Surrogate-model predictions

At the surrogate HSE level, the (P_O–Sc_Hf) defect complex in monoclinic hafnium oxide (P21/c, No. 14) (remark: shallow levels aren't counted) shows a (+2/+4) defect level above the top of the valence band of 2.18 eV.

At the estimated HSE level, the (Cl_i–O_i) defect complex in ZnSe (zinc selenide) (remark: shallow levels aren't counted) shows an acceptor ionization energy (-1/0) of 0.84 eV.

At the ML-HSE level, the (Be_In–Sr_In) defect complex in bixbyite indium oxide (Ia-3, No. 206) (remark: shallow levels aren't counted) shows an acceptor ionization energy (-1/0) of 1.52 eV.

At the ML-HSE level, the (Al_Zr–As_Si) defect complex in zircon-type ZrSiO4 (remark: shallow levels aren't counted) shows a (-2/0) defect level above the top of the valence band of 4.83 eV.

At the ML-predicted HSE level, La on Zr's site next to Se on O's site in HfZrO4 (Pc) (an ordered alloy) (remark: shallow levels aren't counted) shows a (-3/-1) defect level above the top of the valence band of 5.46 eV.

At the ML-estimated HSE level, the (In_Si–Li_Si) defect complex in beta-silicon nitride (remark: shallow levels aren't counted) shows a (0/+1) defect level above the top of the valence band of 0.3 eV.

According to estimated HSE, a pair made of Be on the Al site and the vanadium interstitial in AlN (aluminum nitride) (remark: shallow levels aren't counted) has a (0/+1) defect level above the top of the valence band of 3.38 eV.

According to ML-estimated HSE, F on O's site next to Mo on Ga's site in beta-Ga2O3 (C2/m) (remark: shallow levels aren't counted) has a (+2/+3) defect level above the top of the valence band of 1.62 eV.

At the ML-estimated HSE level, the (S_Si–Li_i) defect complex in zincblende silicon carbide (remark: shallow levels aren't counted) shows a (+1/+2) defect level above the top of the valence band of 1.15 eV.

At the estimated HSE level, Ca on Al's site next to interstitial Fe in alpha-Al2O3 (R-3c) (remark: shallow levels aren't counted) shows a (+1/+2) defect level above the top of the valence band of 2.09 eV.

At the ML-estimated HSE level, the (W_Ga–Cl_i) defect complex in GaAs (gallium arsenide) (remark: shallow levels aren't counted) shows a (0/+1) defect level above the top of the valence band of 0.64 eV.